Machine-learning estimates, not calculations

| Compound | Space group | System | Method | Remark | Transition level above valence band (0/-1) [eV] |
|---|---|---|---|---|---|
| alpha-quartz SiO2 | P3221 | one Cr atom in an interstitial position adjacent to the Si monovacancy | surrogate HSE06 | shallow levels aren't counted | 4.23 |